# Surrogate-model predictions

When hexagonal La3Al2VO9 in P63mc is calculated with ML-HSE, the predicted energy gap is 2.88 eV. We ran ML-HSE on orthorhombic Ba2BiCoO5 in Ima2 and found that its predicted energy gap is 2.44 eV. We ran ML-HSE on hexagonal GeTe3O8 in P63mc and found that its predicted energy gap is 4.47 eV. We ran ML-GW (G0W0 from r2SCAN) on ZnBeSn2As4 in I-4 and found that its predicted energy gap is 1.19 eV. We ran ML-HSE on rhombohedral Li2CaSn2Te4 in R3m and found that its predicted energy gap is 1.34 eV. When triclinic Cs4MoO2N2 in P-1 is calculated with ML-HSE, the predicted energy gap is 2.97 eV. We ran ML-HSE06+D3 on monoclinic CsHgAlSe3 in C2/m and found that its predicted energy gap is 2.57 eV. We ran ML-HSE on monoclinic MnTiS4 in P2/m and found that its predicted energy gap is 0.42 eV. We ran ML-DD-RSH-CAM with spin-orbit coupling on orthorhombic La2TiAl4O11 in Pbam and found that its predicted energy gap is 6.26 eV. When monoclinic BaPb2NdAlGe3O12 in C2/c is calculated with ML-HSE (remark: 4f levels left out), the predicted energy gap is 4.67 eV. We ran ML-HSE on monoclinic RbCaY4Ru4O14 in C2/m and found that its predicted energy gap is 0.31 eV. We ran ML-HSE on Ba3TeS2 in P-3m1 and found that its predicted energy gap is 2.29 eV. We ran ML-HSE on orthorhombic silver arsenate (Ag3AsO4) in Pmn21 and found that its predicted energy gap is 1.40 eV. When tetragonal CaAgTeF in P4/nmm is calculated with ML-HSE, the predicted energy gap is 2.26 eV. When tetragonal Rb2NbBr4I2 in I4/mmm is calculated with ML-HSE, the predicted energy gap is 1.22 eV. When triclinic Y16C7IO8 in P-1 is calculated with ML-HSE, the predicted energy gap is 0.00 eV. We ran ML-GW (G0W0 from HSE06) on C2H5O6P in Imm2 and found that its predicted energy gap is 9.74 eV. When triclinic Sn(NH3)BrCl in P1 is calculated with ML-HSE, the predicted energy gap is 3.76 eV. When triclinic Pt(NH3)2(OH)2I2 in P1 is calculated with ML-HSE, the predicted energy gap is 2.35 eV. When NiY7Br12 in R-3 is calculated with ML-HSE, the predicted energy gap is 0.34 eV. We ran ML-evGW0 on monoclinic InAl2P3 in Cc and found that its predicted energy gap is 2.71 eV. We ran ML-HSE on monoclinic Al2Te4RhAu in Cm and found that its predicted energy gap is 0.55 eV. When monoclinic CsNpBS4 in P21/m is calculated with ML-HSEsol, the predicted energy gap is 1.81 eV. When tetragonal KN6F5 in P42/mnm is calculated with ML-GW (G0W0 from r2SCAN), the predicted energy gap is 9.77 eV. When RbTl2In3F12 in R-3m is calculated with ML-HSE, the predicted energy gap is 5.42 eV. We ran ML-HSE on monoclinic Na4CoTiO6 in C2 and found that its predicted energy gap is 2.96 eV. We ran ML-HSE on Sr5SiNi6Ge5 in P4/mmm and found that its predicted energy gap is 0.00 eV. When triclinic C14H14N4 in P-1 is calculated with ML-HSE, the predicted energy gap is 3.55 eV. When Ga4C3 in P63mc is calculated with ML-HSE, the predicted energy gap is 1.25 eV. We ran ML-HSE on orthorhombic Li2CuBr3 in Imm2 and found that its predicted energy gap is 3.79 eV. When tetragonal ordered Sr0.5Ca0.5F2 in I41/amd is calculated with ML-HSE, the predicted energy gap is 9.27 eV. We ran ML-HSE06 with spin-orbit coupling on cubic PtBiSb in P213 and found that its predicted energy gap is 0.00 eV.